Values estimated by a neural network for known or invented materials:

When trigonal Pr2O2S(01-11) on a cubic Au(111) substrate is calculated with ML-r²SCAN+rVV10 (remark: this method failed a lab check), the work of separation is 1.0 J/m².
When Ga(BF4)F (space group P-6m2, #187) is calculated with ML-HSE06, the electronic permittivity is 2.0.
We ran ML-r²SCAN+rVV10 with HSE06 band edges on Os(0001) on LaGaO3(120) (orthorhombic perovskite structure) and found that its electron barrier is 2.6 eV.
We ran ML-r²SCAN+rVV10 on RbAgThSe3 (space group Cmcm) and found that its energy of formation is -1.5 eV per atom.
When a zinc-on-indium antisite defect in AgZn2InSe4 (space group I-42m, #121) (in the growth that favours it most) is calculated with ML-r²SCAN with HSE06 band edges (remark: further charges may be stable), the formation energy with Fermi level in mid gap is 0.3 eV.
We ran ML-r²SCAN+rVV10 on Ti(0001) on V2C(111) (ζ-Fe2N structure) (remark: this method failed a lab check) and found that its work of separation is 4.7 J/m².
When Ba8SrSb6 (space group R-3) is calculated with ML-r²SCAN+rVV10, the hole mass is 0.5 m_e.
When the (110) facet of La4Pd3Sb8 (space group P-4m2, #115) is calculated with an ML model of the study of adsorption in HSE06 (starting from r²SCAN's structures), the adsorption energy of O by HSE06 is -0.7 eV.
When the Ti2Pd/α-Ga2O3(0001) contact is calculated with ML-r²SCAN with HSE06 band edges (remark: this method failed a lab check), the electron barrier is -0.1 eV.
When orthorhombic perovskite-type NaTaO3(120) with a Bi(0001) overlayer is calculated with ML-r²SCAN+rVV10 with HSE06 band edges, the electron barrier is 0.2 eV.
When tetragonal BaO2(110) on a tetragonal CdSnAs2(110) substrate is calculated with ML-r²SCAN+rVV10 (remark: this method failed a lab check), the work of separation is 0.5 J/m².
When largely disordered Al3Pt in contact with amorphous ZrO2, with 7 O/nm² at the interface is calculated with ML-r2SCAN (remark: a learned potential made the glass; this method failed a lab check), the effective work function is 3.5 eV.